Learned estimates of DFT results (not calculations)

formula; space group; case; theory; remark; result
CsAu (110) with a Ti6O (0001) overlayer; -; -; ML-r2SCAN+rVV10 with HSE06 band edges; this method failed a lab check; φ_Bn -0.1 eV
tetragonal Sr2AlO3I(001) surface; P4/nmm; -; ML-r2SCAN+rVV10; -; surface energy 0.1 J/m2
monoclinic Mg2Sc8Al4SnPd; P2/c; -; ML-r²SCAN; -; unscreened plasma frequency 1.8 eV
tetragonal Cs2RbCa2F7; I4/mmm; -; ML-r²SCAN; -; optical dielectric constant 2.2
Tl in Ag at 800 K; -; -; ML-r²SCAN; -; Gibbs free energy of grain boundary segregation -0.2 eV
Fd-3m ZrMo2(110) on P63mc ZnS(10-10); -; -; ML-r2SCAN+rVV10 with HSE06 band edges; this method failed a lab check; φ_Bn 1.2 eV
Zn0.6875Cd0.3125S0.125Se0.875/AlSb heterostructure grown on In0.5Al0.5As(001); -; -; ML-HSE06+SOC; this method failed a lab check; CBO (AlSb relative to Zn0.6875Cd0.3125S0.125Se0.875) 0.6 eV
ZnMo3O10; P21/c; neutral Zn vacancy, Zn-rich; ML-r²SCAN; -; defect formation energy 6.8 eV